Machine-learning estimates, not calculations

Within surrogate HSE06, the F_i–Cd_Hf pair in monoclinic hafnia (P21/c) (remark: shallow levels aren't counted) is found to have a trap level Et − Ev (-1/-3) of 1.92 eV.
Within estimated HSE06, the S_C–Cl_C pair in β-silicon carbide (remark: shallow levels aren't counted) is found to have a trap level Et − Ev (+3/+2) of 1.82 eV.
The Cl–vacancy pair moving on the O sublattice in θ-aluminum oxide (C2/m) (q=-1) was studied in estimated r²SCAN, where its migration barrier equals 4.67 eV.